Estimates, from a fitted model

For each compound: ML-estimated in-plane lattice constant [Å]; ML-estimated enthalpy of formation ΔH_f [eV/atom]; ML-estimated Young's modulus [GPa]
cubic Co0.3Mn0.7Cr2O4 (Fd-3m) is 8.83 -2.26 189
tetragonal YbSi2Ru2 (I4/mmm) is 4.112 -0.82 177
hexagonal Fe6GaTbGe5 (P6/mmm) is 5.010 -0.31 195
cubic LaSmSb (F-43m) is 4.687 -1.07 79
hexagonal TlAlHo (P6/mmm) is 4.694 -0.46 94
tetragonal CeO0.68F0.32BiSe2 (P4/nmm) is 4.082 -1.85 72
SNi2In (Fm-3m) is 5.408 -0.42 106
NaSi5H5 (P6422) is 9.15 -0.01 34.1